# Neural-network predictions for real and hypothetical materials

ML-r2SCAN, quasi-harmonic to first order gives Mg2MoH6 [Fm-3m, No. 225] an αV/3 at 300 K (r2SCAN) of 20.7 10⁻⁶/K.